Machine-learning estimates, not calculations

| Crystal | Theory | Remark | Work of separation [J/m²] |
|---|---|---|---|
| P6_222 TaGe2(10-10)/P4/nmm Ta2Se(001) stack | ML-estimated r2SCAN+rVV10 | - | 1.1 |
| Au(001) coating on Li2O(111) | ML-estimated r2SCAN+rVV10 | this method failed a lab check: a work of adhesion's change between two substrates | 0.8 |